Learned estimates of DFT results for real and hypothetical materials:

Crystal; Space group; Theory; Real permittivity ε′ at 633 nm
BaCaAu2Ge2; P-3m1; ML-DFT (r2SCAN); 3.1
tetragonal Ir4La2SiSb3; P-4m2; ML-DFT (r2SCAN); 3.9
Y3Lu2ScAl9Si6; Cm; ML-DFT (r2SCAN); -0.2
Ge8Ru8Rh7Au; R-3; ML-DFT (r2SCAN); 1.1
tetragonal BiSc4Te3; I4/mmm; ML-r2SCAN+rVV10; 4.6
Sr4PdAu3; Pmm2; ML-DFT (r2SCAN); -2.5
La10EuGaGe7; P-3; ML-DFT (r2SCAN); 5.6
tetragonal Pt4LaB4; P42/n; ML-DFT (r2SCAN); 4.3